{"formula": "1L PtSe₂ on a HfSiS electrode", "xc": "ML-r²SCAN+rVV10 with HSE06 band edges", "remark": "this method failed a lab check", "Schottky barrier Φ_n [eV]": 0.76}
{"formula": "monolayer BiOI on Sn(100)", "xc": "ML-r²SCAN+rVV10 with HSE06 band edges", "remark": "this method failed a lab check", "Schottky barrier Φ_n [eV]": -0.34}
{"formula": "monolayer PbI2 on VS2", "xc": "ML-r²SCAN+rVV10 with HSE06 band edges", "remark": "this method failed a lab check", "Schottky barrier Φ_n [eV]": 1.37}
{"formula": "1L WSSe (S side down) on a graphite electrode", "xc": "ML-r²SCAN+rVV10 with HSE06 band edges", "remark": "this method failed a lab check", "Schottky barrier Φ_n [eV]": 0.49}
{"formula": "1L MoS₂ on a Cr(110) electrode", "xc": "ML-r²SCAN+rVV10 with HSE06 band edges", "remark": "this method failed a lab check", "Schottky barrier Φ_n [eV]": 0.85}
{"formula": "1L h-BN on a ZrTe₂ electrode", "xc": "ML-r²SCAN+rVV10 with HSE06 band edges", "remark": "this method failed a lab check", "Schottky barrier Φ_n [eV]": 3.85}
{"formula": "1L MoSSe (Se side down) on a Cu₃Au(111) electrode", "xc": "ML-r²SCAN+rVV10 with HSE06 band edges", "remark": "this method failed a lab check", "Schottky barrier Φ_n [eV]": 0.76}
{"formula": "1L MoSi₂N₄ on a Ni(111) electrode", "xc": "ML-r²SCAN+rVV10 with HSE06 band edges", "remark": "this method failed a lab check", "Schottky barrier Φ_n [eV]": 0.23}
{"formula": "1L SnSe₂ on an As(01-12) electrode", "xc": "ML-r²SCAN+rVV10 with HSE06 band edges", "remark": "this method failed a lab check", "Schottky barrier Φ_n [eV]": 0.13}
{"formula": "1L PdS₂ on a CoSi₂(110) electrode", "xc": "ML-r²SCAN+rVV10 with HSE06 band edges", "remark": "this method failed a lab check", "Schottky barrier Φ_n [eV]": 0.82}
{"formula": "monolayer SnSe on Sn(100)", "xc": "ML-r²SCAN+rVV10 with HSE06 band edges", "remark": "this method failed a lab check", "Schottky barrier Φ_n [eV]": 0.72}
{"formula": "monolayer Sb2Te3 on IrO2(110)", "xc": "ML-r²SCAN+rVV10 with HSE06 band edges", "remark": "this method failed a lab check", "Schottky barrier Φ_n [eV]": 0.07}